Neural-network predictions:

Calculations on NaSc8(NH)(NH2)3Cl20 (Pm) with ML-DFT-r2SCAN yield a density of 2.2 g/cc.